Learned estimates of DFT results for known or invented materials (not first-principles results):

crystal & symmetry & system & functional & remark & transition level ε(0/-1) measured from the VBM [eV] \\
\hline
RuGe & P213 & Ga on Ge's site & ML-HSE06 & further charges may be stable & 0.01 \\